Estimates, from a fitted model

For each compound: ML-estimated band gap [eV]; ML-estimated Debye temperature [K]; ML-estimated bulk modulus B [GPa]; ML-estimated ε_∞; ML-estimated melting point [K]
Ho3Ge2F3O7 = 5.79 435 150 3.20 1833
K$_2$CO$_{2.25}$S$_{0.75}$ = 4.39 266 23 2.52 821
C2/m Sm$_2$S$_{2.97}$Se$_{0.03}$ = 2.57 289 80 7.1 1950
ZrS$_{0.05}$O$_{1.95}$ = 5.08 575 180 4.91 2656
CuTmHoS$_3$ = 2.00 274 72 6.8 1595
Zn$_2$GeSe$_4$ = 2.11 251 45 6.9 1233
SnZr$_{0.8}$Ti$_{0.2}$Se$_3$ = 0.86 197 32 11.5 1200
Te2PI5 = 1.54 109 11 8.1 465